Estimated by a model fitted to DFT

ML-predicted r2SCAN run on 3C-SiC, -2 state of interstitial O finished: diffusion barrier = 2.84 eV
estimated r2SCAN run on CdTe, Cu_i [+2], zinc-blende finished: diffusion barrier = 0.46 eV
ML-predicted HSE06 run on YOF in R-3m, vanadium migration by the interstitial mechanism, rhombohedral, charge 0 finished: migration barrier = 2 eV
ML-HSE06 run on rhombohedral LiTaO3, Pd on interstitial sites in charge state +2 finished: rate-limiting migration barrier = 1.78 eV
ML-predicted HSE06 run on Y3Al5O12 in Ia-3d, +3 state of In in interstitial configuration, garnet finished: migration barrier = 1.12 eV
surrogate HSE06 run on Ga2O3 in C2/m, W migration by the interstitial mechanism, β-phase, charge 0 finished: hopping barrier for long-range diffusion = 1.33 eV
ML-predicted HSE06 run on ZnTe in F-43m, W migration by the interstitial mechanism, zinc-blende, charge +2 finished: migration barrier = 1.21 eV
ML-estimated r2SCAN run on SiGe, ordered as zinc blende (the real alloy is random), Ag interstitial [0] finished: migration barrier = 0.5 eV